These notes report only estimates from a machine-learned model of what the named methods would give, not calculations or measurements. Some random noise has been added.

Note that the ML-predicted r2SCAN segregation energy for the PtSi (MnP type)/Ge(111) interface with interstitial Mo (remark: an idealized interface) is -2.0 eV.
With ML-predicted r2SCAN, the segregation energy (dopant energy at the best interface site minus that inside the semiconductor) for the Mo_i defect at an interface site in the YGe/Si(110) stack (remark: an idealized interface) is -2.64 eV.
Checked the ML-predicted HSE06 binding energy (drop in energy from two distant neutral defects to one neutral pair) for the nearest-neighbour configuration of substitutional Ni on the Hf site and an empty Hf lattice site in monoclinic HfO2 and got 0.19 eV.
For a complex of one vacancy and two C and two Bi on adjoining lattice sites in silicon, the total binding energy (fully separated minus clustered, neutral charge states throughout) expected from ML-predicted HSE06 is 5.3 eV.
[ML-predicted r2SCAN+rVV10] The separation energy per unit area (after relaxation, impurity kept on the side that minimizes the energy) for the Ir(111)/ruthenium diboride-type RuB2(110) interface after the addition of N at a dose of 9.1e14 cm^-2 (remark: this method has passed no lab check, and failed one on pairs that react) is 1.64 J/m².
Evaluating the interface segregation energy (lowest-energy interface site minus semiconductor bulk site) for the N-on-Si substitution at the interface of Si(001) with an overlayer of Ca (remark: an idealized interface) with ML-predicted r2SCAN gives -3.3 eV.
